Learned estimates of DFT results.

AsCr$_2$O$_7$V (#8) was studied in ML-HSE, where its electronic contribution to the dielectric constant equals 4.3.

LaO$_4$V (#141) was studied in ML-r²SCAN, where its electronic contribution to the dielectric constant equals 3.9.

Within ML-r²SCAN, Al$_2$BeHfN$_4$ (#121) is found to have an ε$_{elec}$ from r2SCAN of 5.1.

Ba2TbOsO6 (Fm-3m) was studied in ML-HSE, where its electronic contribution to the dielectric constant equals 4.8.

Within ML-HSE, CsF$_4$OV (#62) is found to have an electronic contribution to the dielectric constant of 2.3.

Within ML-r²SCAN, Al$_3$MnP$_2$Se$_2$ (#115) is found to have an ε$_{elec}$ from r2SCAN of 7.0.

Y2Mo2O7 (I41/a) was studied in ML-r²SCAN+U and HSE06, where its electronic contribution to the dielectric constant equals 5.6.

BeCd7S8 (P1) was studied in ML-r²SCAN, where its electronic contribution to the dielectric constant equals 5.5.